Surrogate-model predictions

Crystal; Functional; Remark; Work of separation [J/m²]
TiB (001)/PrMg₂ (100); ML-estimated r2SCAN+rVV10; -; 3.6
Be (0001)/ErNiSb (110); ML-estimated r2SCAN+rVV10; this method failed a lab check: work of separation; 2.25
AcCl₃ (101̄0)/SnO₂ (110); ML-estimated r2SCAN+rVV10; -; 0.87
P4/nmm AgLaOS(102) on P2/c MgWO4(110); ML-estimated r2SCAN+rVV10; -; 0.8
NbTe₄ (100)/ZrTe (112̄0); ML-estimated r2SCAN+rVV10; -; 1.12
V₃Ge (100)/GeSe (100); ML-estimated r2SCAN+rVV10; this method failed a lab check: work of separation; 2.08
Ag₂ZnSnS₄ (001)/Bi₂MoO₆ (110); ML-estimated r2SCAN+rVV10; -; 0.54
Mg (0001)/LuNiSb (110); ML-estimated r2SCAN+rVV10; this method failed a lab check: work of separation; 1.48
Zr₅Si₃ (101̄0)/YScO₃ (100); ML-estimated r2SCAN+rVV10; this method failed a lab check: work of separation; 2.23
Ti₉Se₂ (010)/TaTe₄ (100); ML-estimated r2SCAN+rVV10; -; 1.48
Cu (100)/HfB₂ (101̄1); ML-estimated r2SCAN+rVV10; -; 3.37
La₁₀Si₈O₃ (101̄0)/MgF₂ (101); ML-estimated r2SCAN+rVV10; this method failed a lab check: work of separation; 0.93
Mo₂B (001)/Dy (101̄0); ML-estimated r2SCAN+rVV10; -; 3.68
ZnTe (100)/InP (110); ML-estimated r2SCAN+rVV10; -; 0.65
GdScO₃ (001)/NaI (110); ML-estimated r2SCAN+rVV10; -; 0.48
Tl(0001) on Ni2Si(210) (Co2Si structure); ML-estimated r2SCAN+rVV10; this method has passed no lab check, and failed one on pairs that react; 1.64
AgMg (110)/diamond-structured C (111) stack; ML-estimated r2SCAN+rVV10; this method failed its lab check; 1.01
Ac (100)/Nb₂Se (100); ML-estimated r2SCAN+rVV10; -; 1.81
PbSe (100)/Cu₂CdSnTe₄ (001); ML-estimated r2SCAN+rVV10; -; 0.48
YPd₃ (100)/ZrSiS (001); ML-estimated r2SCAN+rVV10; -; 1.68
V (110)/YAlO₃ (110); ML-estimated r2SCAN+rVV10; this method failed a lab check: work of separation; 2.12
P4/nmm SrTiN2(001) on P4/nmm SnO(001); ML-estimated r2SCAN+rVV10; -; 0.52
Ta₆S (100)/TaON (100); ML-estimated r2SCAN+rVV10; this method failed a lab check: work of separation; 2.32
Pt3Sn(111) on ScPO4(100) (zircon structure); ML-estimated r2SCAN+rVV10; this method failed a lab check: a work of adhesion's change between two substrates; 0.54